Machine-learning estimates for possibly hypothetical materials (not simulated directly):

[ML-r2SCAN+rVV10 with HSE06 band edges] film of titanium nitride (100) on tin tungstate (010) (remark: this method failed a lab check): n-SBH = -0.08 eV
[ML-DFT (r2SCAN)] monoclinic MgAg2GeTe2S2 in #5: formation energy from the elements = -0.46 eV/atom